ML-r²SCAN predicts that the Ti3Mg/HfO2 interface (remark: a learned potential made the glass; this method failed a lab check) has a Φm,eff of 3.39 eV.
ML-r²SCAN gives Bi8Ga4Zn3La13 (P4/nmm, No. 129) a plasma frequency ωp of 1.68 eV.
ML-r²SCAN predicts that a neutral Gd vacancy in GdMoO4 (Cmmm) (Gd-rich) has a ΔEf of 9.06 eV.
ML-GGA-PBEsol predicts that ScAl3MoV (Pc, No. 7) has a shear modulus G of 70 GPa.
ML-r²SCAN gives CaH2S2O8 (I-4m2, No. 119) (remark: without LO-TO splitting) a highest phonon wavenumber at q = 0 (without LO–TO splitting) of 3221 cm⁻¹.
ML-r²SCAN gives Sr3Hf2Al3GaAg (Cmcm) an enthalpy of formation of -0.30 eV/atom.
ML-r²SCAN predicts that Mg2BaO3 (P-3m1, No. 164) has an electronic part of the relative permittivity (εel) of 3.85.
ML-r²SCAN predicts that Au2RhIrIn2Al8Ba2 (Pm, No. 6) has a plasma frequency ωp of 4.02 eV.
ML-HSE predicts that AlIrMnV (F-43m, No. 216) has an estimated bandgap of 0.54 eV.
ML-r²SCAN+rVV10 gives Ti (10-10) deposited on Ba3Nb2O8 (0001) (remark: this method failed a lab check) a work of separation (WoS) of 1.53 J m-2.
ML-r²SCAN predicts that ZnSrAsH (P4/nmm, No. 129) has an estimated bandgap of 1.00 eV.
ML-r²SCAN+rVV10 gives the (210) surface plane of CuCd2Al3Ca6 (Fm-3m, No. 225) a work function Φ of 3.02 eV.
ML-r²SCAN+rVV10 gives Sr2TiO4 (001) deposited on TiC (100) (remark: this method failed a lab check) a work of separation (WoS) of 1.02 J m-2.
ML-r²SCAN+rVV10 gives CdCu2Rh2Mg3Sb4 (P-4m2, No. 115) an estimated bandgap of 0.00 eV.
ML-r²SCAN predicts that Rh24Cu3FeAl3Ti (Cmmm, No. 65) has a shear modulus G of 112 GPa.
ML-r²SCAN+rVV10, without spin-orbit coupling, over all directions gives HfAgY3Se7 (P6_3, No. 173) an average electron effective mass of 0.96 mₑ.
ML-r²SCANh predicts that ThCu2Cs2S4 (C2/m, No. 12) has an electronic part of the relative permittivity (εel) of 5.06.
ML-r²SCAN gives amorphous yttrium magnesium silicon oxide (Y0.49Mg0.34Si0.17O1.415) (remark: a learned potential made the glass) an εs of 13.8.
ML-r²SCAN+rVV10 predicts that the (001) surface plane of CdSr2I2 (P2_1/m, No. 11) has a surface energy γ of 0.28 J m-2.
ML-r²SCAN predicts that the (111) surface plane of ZnPtZr2 (P2_1/m, No. 11) has a work function Φ of 3.96 eV.
ML-HSE predicts that Ni2Gd2O5 (P-1, No. 2) has an estimated bandgap of 3.58 eV.
ML-r²SCAN gives Au and La on each other's sites in BaAuLa3 (I4mm) (charge: 0) a close anti-site pair energy of 1.31 eV.
ML-r²SCAN gives RuNi4Ti5 (P4/mmm, No. 123) a shear modulus G of 52 GPa.
ML-r²SCAN+rVV10 predicts that the Ni (111)–SrF2 (110) interface (remark: this method failed a lab check) has an interfacial cleavage energy of 0.54 J m-2.